RbTl2ScCl6 (R-3) | ML-r2SCAN+rVV10 | atomization energy per atom with SOC 3.6 eV per atom
Bi2Se3 (bismuth selenide) (Pnma), germanium replacing bismuth | ML-r2SCAN+rVV10, against HSE06's band edges | energy separation between the deepest defect level and the nearest band edge 0.6 eV
Sc3Pd2Si4 (C2/m) | ML-DFT (r2SCAN) | CIELAB lightness L* 75
Y5As2O10Br (C2/m) | ML-r2SCAN shifted to the HSE06 gap | predicted absorption onset energy minus bandgap 0.14 eV